Please note that all values here are machine-learned estimates of the indicated method's results, not actual calculations or measurements. Some random noise has been added.

At the ML-estimated HSE06 level, the pair binding strength (energy by which the neutral pair lies below its separate neutral constituents) for the nearest-neighbour configuration of a single P atom replacing W and Ti at a site normally held by W in monolayer WS2 is 1.0 eV.
In ML-estimated HSE06, the defect binding energy (pair and separate parts all uncharged, positive means bound) associated with Br on the Te sublattice immediately neighbouring an extra W atom between lattice sites in zinc-blende CdTe is about 0.79 eV.
If ML-estimated HSE06 is used for a complex of the Pt interstitial and one Sc atom in an interstitial position at nearest-neighbour separation in bulk 2H-WSe2 (remark: all defects neutral), the resulting binding energy is about 0.9 eV.
With ML-estimated HSE06, the binding energy (drop in energy from two distant neutral defects to one neutral pair) for As occupying one O site immediately neighbouring Au at an interstitial site in MgO is 2.15 eV.
Our ML-estimated HSE06 estimate of the defect-pair binding energy (all species neutral, positive for attraction) for the nearest-neighbour configuration of one Cl atom in an interstitial position and an interstitial W atom in In2O3 (Ia-3) is 4.04 eV.
Turning to Br substituting for S next to the Ag interstitial in ZnS (F-43m), the ML-estimated HSE06 neutral complex binding energy amounts to 0.1 eV.
For the defect-pair binding energy (all species neutral, positive for attraction) of one Zn atom in place of a host C atom next to Re on a host lattice site in diamond, ML-estimated HSE06 yields about 1.8 eV.
In ML-estimated HSE06, the complex binding energy (sum of the two neutral formation energies minus that of the neutral pair) associated with a single Sb atom replacing O in the first coordination shell of a single Se atom replacing O in wurtzite BeO is 0.3 eV.
Note that the ML-estimated HSE06 association energy (energy released on pairing, with all species neutral) for the nearest-neighbour configuration of Sb on the O sublattice and one W atom in place of a host Sn atom in litharge-type SnO is 0.6 eV.
Density functional theory with ML-estimated HSE06 puts the association energy (energy released on pairing, with all species neutral) for a single Te atom replacing S adjacent to an adsorbed Co atom in monolayer WS2 at 0.5 eV.
Method: ML-estimated HSE06; property: pair stabilization energy (energy saved by combining two neutral defects into a neutral complex); structure: the first-neighbour pair formed by substitutional Pt on the Ti site and the Ni_i defect in SrTiO3; value: 2.4 eV.
We consider a single Be atom replacing Si and Zn at a site normally held by Si on neighbouring sites in SiO2 (P3221), for which the ML-estimated HSE06 pair binding strength (energy by which the neutral pair lies below its separate neutral constituents) is 2.7 eV.
Turning to a single Au adatom and Li at a site normally held by Mo side by side in monolayer MoS2, the ML-estimated HSE06 binding energy (drop in energy from two distant neutral defects to one neutral pair) amounts to about 1.8 eV.
In ML-estimated HSE06, the pair binding energy (neutral charge states, negative if unbound) associated with bulk hexagonal BN with a single W atom replacing B sitting right next to a single Ru atom replacing B is about 2.00 eV.
ML-estimated HSE06 | Ca substituting for N immediately neighbouring an extra Zn atom between lattice sites in Si2N2O (Cmc21) | pair binding energy (neutral charge states, negative if unbound) | 3.3 eV
The entry for one Zr atom in place of a host Si atom and a single C vacancy on neighbouring sites in 4H-SiC (remark: all defects neutral) records the ML-estimated HSE06 defect-pair binding energy as about 1.95 eV.
